Estimates for ideal, clean interfaces

ML-predicted r2SCAN+rVV10 predicts that Al3Sc(111) on TaN(10−11) (ε-TaN structure) (remark: this method has passed no lab check, and failed one on pairs that react) has an ideal work of separation (W_sep) of 2.7 J m-2. ML-predicted r2SCAN+rVV10 gives R-3m TlBiS2(0001) on Cmcm CaSO4(001) a separation work of 0.2 J m-2. ML-predicted r2SCAN+rVV10 predicts that LaRu2(100) (Fd-3m) on LaGa2(10-12) (P6/mmm) has a separation work of 2.6 J m-2. ML-predicted r2SCAN+rVV10 predicts that silver subfluoride (10-10) (P-3m1) on tantalum diantimonide (10-1) (C2/m) has a separation work of 1 J m-2. ML-predicted r2SCAN+rVV10 predicts that Pt3Sn(111) on a B-terminated magnesium diboride (0001) (aluminium diboride structure) substrate (remark: this method has passed no lab check, and failed one on pairs that react) has an ideal work of separation (W_sep) of 3.4 J m-2. ML-predicted r2SCAN+rVV10 gives Fm-3m Ni(111) on Fm-3m La(111) a separation work of 3.6 J m-2. ML-predicted r2SCAN+rVV10 predicts that Fm-3m DyH2(110) on I4/m Hf5Te4(110) has a separation work of 1.2 J m-2. ML-predicted r2SCAN+rVV10 predicts that cobalt monosilicide (110) (P213) on LuIr2(110) (Fd-3m) has a separation work of 4.1 J m-2.